Output of a DFT surrogate for possibly hypothetical materials.

Calculations on amorphous lanthanum silicon titanium oxide (La0.63Si0.3Ti0.07O1.685) with ML-r2SCAN+rVV10 (remark: a learned potential made the glass) yield a Young's modulus of 79 GPa. With ML-r2SCAN+rVV10, we obtain for orthorhombic CaRu2O7B2 in #62 a mh* of 4.0 m_e. Calculations on Ba solute in hcp Co at 500 K with ML-r2SCAN meta-GGA yield a grain-boundary segregation free energy ΔG_seg of -2.07 eV. Calculations on tetragonal MnRb2F5 in #123 with ML-r2SCAN meta-GGA yield an average electron effective mass of 7.3 m_e. Calculations on triclinic Zn8Hf3Sc in #1 with ML-r2SCAN meta-GGA yield a bulk modulus B of 113 GPa. Calculations on a (111)-oriented tetragonal Ir2Co4MnTa surface in #123 with ML-GGA-PBEsol yield a surface energy σ of 3.06 J m-2. Calculations on AlP/Al0.8125Ga0.1875As on Al0.375Ga0.625P(110) with ML-HSE06 + spin-orbit coupling (remark: this method failed a lab check) yield an electron barrier from AlP into Al0.8125Ga0.1875As of 0.07 eV. Calculations on a (010)-oriented orthorhombic Al2MgSiAs4 surface in #31 with ML-r2SCAN meta-GGA yield an ionisation energy of 5.45 eV. Calculations on the (110) surface of Al2AsP in I-42d with ML-r2SCAN+rVV10 yield an ionisation energy of 5.83 eV. Calculations on the neutral point defect V_O in monoclinic TiO2 in #5 (O-rich conditions) with ML-r2SCANh yield a defect formation enthalpy ΔHf of 5.35 eV. With ML-r2SCAN with hybrid band edges, we obtain for the ML MoS2/a-Sm0.6Ga0.4O1.5 interface (remark: a learned potential made the glass; this method failed a lab check; 4f levels left out) an electron barrier from MoS2 into Sm0.6Ga0.4O1.5 of 2.62 eV. With ML-r2SCAN with HSE06 band edges, we obtain for a Nb3In/Cd2SeTe(001) Schottky contact (remark: this method failed a lab check) a ΦBn of 0.07 eV. With ML-r2SCAN meta-GGA, we obtain for monoclinic Sc4Tb2Ra6O15 in #13 a bulk modulus B of 103 GPa. With ML-r2SCAN+rVV10 with HSE06 band edges, we obtain for GaSe(0001) [P6_3/mmc] with a MoO2(100) [P2_1/c] overlayer (remark: this method failed a lab check) a ΦBn of 0.69 eV. With ML-r2SCAN meta-GGA, we obtain for hexagonal Al3ZrC3 in #194 an unscreened plasma frequency of 4.15 eV. Calculations on migration of the Ag vacancy in tetragonal CdAg2GeTe4 in #121 (ion charge: 1, path: the easiest) with ML-r2SCAN on a learned potential's paths yield an E_mig of 0.69 eV. Calculations on monoclinic Ta3CN in #6 with ML-r2SCAN, from the Fermi surface yield a mean intraband plasma frequency of 4.86 eV. With ML-r2SCAN+rVV10, we obtain for orthorhombic SnSrBaAs2 in #36 a mh* of 0.59 m_e. Calculations on In5Sn in Cmmm with ML-r2SCAN meta-GGA yield an unscreened plasma frequency of 8.90 eV. With ML-r2SCAN+rVV10, we obtain for rhombohedral Hf7Sc4P8Rh10 in #148 a modulus of rigidity of 82 GPa. Calculations on CsHgPdF6 in Imma with ML-r2SCAN meta-GGA yield an average electron effective mass of 1.86 m_e. Calculations on Sr3Ca7ZnPd3 in P4/mmm with ML-r2SCAN meta-GGA yield a formation energy per atom of -0.33 eV/atom. Calculations on monoclinic ZrYBa2As4 in #10 with ML-r2SCAN meta-GGA yield an unscreened plasma frequency of 2.61 eV. Calculations on amorphous As-Te-Se-Sb (30 at.% Te, 29 at.% Se and 10 at.% Sb, balance As) with ML-r2SCAN+rVV10 (remark: a learned potential made the glass) yield a Young's modulus of 17.9 GPa. Calculations on rhombohedral Ag2GeTeO6 in #146 with ML-HSE06 hybrid DFT yield an estimated bandgap energy of 1.98 eV. Calculations on a Pt7Cu/AlGaN2(10-10) Schottky contact with ML-r2SCAN meta-GGA yield an energy per unit interface area of 1.52 J m-2. Calculations on NdCrVO6 in P-31c with ML-r2SCAN+U yield a mh* of 3.7 m_e. With ML-r2SCAN+rVV10, we obtain for orthorhombic Ra4GeSiS8 in #26 a formation energy per atom of -1.76 eV/atom. Calculations on triclinic Er7Na24SbCl48 in #2 with ML-r2SCAN+rVV10 yield a bulk modulus B of 25.5 GPa. With ML-r2SCAN meta-GGA, we obtain for TiGa3O4 in R-3 an estimated bandgap energy of 0.00 eV. With ML-r2SCAN+rVV10, we obtain for amorphous Si0.4N0.6:H (5 at.% H, mass density 2.860 g cm⁻³) (remark: a learned potential made the glass) a formation energy E_f of -1.06 eV/atom. With ML-r2SCAN meta-GGA, we obtain for Pb on diamond(111) an energy per unit interface area of 3.87 J m-2.